Surrogate-model predictions for real and hypothetical materials

amorphous Si0.65Y0.35O1.35N0.32 by an ML model of a learned potential => density 3.52 g/cm³
amorphous SiO2-Al2O3-SrO (molar ratio 61.9:29:9) by an ML model of a learned potential => density 2.62 g/cm³
amorphous La0.38Si0.32Mg0.23Ti0.07O1.09N0.33 by an ML model of a learned potential => density 4.55 g/cm³
amorphous SiO2-La2O3 (molar ratio 91.9:8.1) by an ML model of a learned potential => density 2.80 g/cm³
amorphous Sr74Si26 oxynitride with 6% N by an ML model of a learned potential => density 4.09 g/cm³
amorphous SiO2-Y2O3-Al2O3 (molar ratio 81:9.5:9.5) by an ML model of a learned potential => density 2.73 g/cm³
amorphous Sc0.68La0.32O1.05N0.3 by an ML model of a learned potential => density 4.72 g/cm³
amorphous Sb12Ge27Te51S10 by an ML model of a learned potential => density 5.29 g/cm³